Calculated results with some random noise added

[approximate HSE06] monoclinic HfO2, (Zr_Hf + Al_Hf) complex: association energy (> 0 is attractive) for EF at midgap = 0.25 eV